Estimated by a model fitted to DFT

## baddeleyite-type HfO2, Ca–Ca defect pair (CaHf–CaHf)
ML-HSE06 results
remark: shallow levels aren't counted
trap level E_t − E_v (-/2-): 1.1 eV